Rough figures, taken from calculations and perturbed at random

* monoclinic HfO2, complex of a Mg_Hf substitution and a missing O atom: approximate HSE06 (remark: at or just beyond a band edge in HSE06) E_C − ε(-2/-3) 0.04 eV
* monoclinic ZrO2, Hf on the Zr site paired with La on the Zr site: approximate HSE06 (remark: the host may rearrange around Hf_Zr–La_Zr(+1)) E_C − ε(+1/0) 5.53 eV
* bixbyite In2O3, In monovacancy immediately neighbouring one Si atom in place of a host In atom: approximate HSE06 (remark: the host may rearrange around Si_In–v_In(+2); the host may rearrange around Si_In–v_In(+1)) +2/+1 thermodynamic level below the CBM 2.06 eV
* bixbyite Y2O3, Y vacancy: approximate HSE06 depth of the 0/-3 level below the CBM 3.82 eV
* bulk hexagonal BN, extra H atom between lattice sites immediately neighbouring an interstitial H atom: approximate HSE06 depth of the 0/-2 level below the CBM 0.57 eV
* MgO (space group Fm-3m), Ga_Mg substitution next to a H atom at an interstitial site: approximate HSE06 transition level below conduction band (0/-2) 0.29 eV
* α-quartz SiO2, Ga in place of one Si atom paired with a Cu atom at an interstitial site: approximate HSE06 (remark: the host may rearrange around Ga_Si–Cu_i(-2)) 0/-2 level below the conduction band minimum 0.72 eV
* B3 AlAs, As monovacancy in the first coordination shell of the Si_Al substitutional defect: approximate HSE06 (remark: Si_Al–v_As can rearrange into a lower defect) distance of the +2/0 level below the conduction band 0.99 eV
* wurtzite AlN, complex of C at a N site and Li on the Al site: approximate HSE06 (remark: C_N–Li_Al(+2) has rearranged away from the named sites; C_N–Li_Al can rearrange into a lower defect) depth of the +2/-1 level below the CBM 4.62 eV